Estimated by a model fitted to DFT

With ML-predicted r²SCAN+rVV10, we obtain for Im-3m Ir3Ge7(100) on Fm-3m Pt(100) a work of separation of 4.01 J/m². Calculations on Au(111) grown on ZrGe(010) with ML-predicted r²SCAN+rVV10 yield a work of separation of 2.64 J/m². Calculations on CaCd2Sb2(0001) grown on BaAl2O4(0001) with ML-predicted r²SCAN+rVV10 yield a work of separation of 1.04 J/m². With ML-predicted r²SCAN+rVV10, we obtain for Zr5Al3C(10-10) grown on Sb2Se3(101) (remark: this method failed a lab check: work of separation) a work of separation of 2.23 J/m². With ML-predicted r²SCAN+rVV10, we obtain for MoGe2(001) grown on Pd2B(110) a work of separation of 2.8 J/m². With ML-predicted r²SCAN+rVV10, we obtain for F-43m CuI(110) on F-43m LiAlSi(110) a work of separation of 1.14 J/m². Calculations on LaNbO4(010) grown on Ho2O2Se(01-11) with ML-predicted r²SCAN+rVV10 yield a work of separation of 0.97 J/m². Calculations on Pbam Ru5Si3(100) on Pm-3m ErMg(110) with ML-predicted r²SCAN+rVV10 yield a work of separation of 3.8 J/m². With ML-predicted r²SCAN+rVV10, we obtain for HfH2(101) grown on SnSe2(0001) (remark: this method failed a lab check: work of separation) a work of separation of 1.88 J/m². With ML-predicted r²SCAN+rVV10, we obtain for TiH2(101) grown on Zr3O(11-23) a work of separation of 2.51 J/m². With ML-predicted r²SCAN+rVV10, we obtain for Sr2Ru3O10(100) grown on YCo5(0001) a work of separation of 2.61 J/m². Calculations on Li(100) grown on Ti6O(10-10) with ML-predicted r²SCAN+rVV10 yield a work of separation of 1.97 J/m². With ML-predicted r²SCAN+rVV10, we obtain for P4/nmm LaCuOS(101) on Fm-3m SnTe(111) a work of separation of 0.69 J/m². With ML-predicted r²SCAN+rVV10, we obtain for Ti3Se4(10-10) grown on TmAu(110) a work of separation of 1.94 J/m². With ML-predicted r²SCAN+rVV10, we obtain for R-3m B(01-12) on I-42m Ag2BaGeS4(001) a work of separation of 2.63 J/m². Calculations on V(110) bonded to orthorhombic perovskite-type LaGaO3(100) with ML-predicted r²SCAN+rVV10 (remark: this method failed a lab check: a work of adhesion's change between two substrates) yield a work of separation of 3.23 J/m².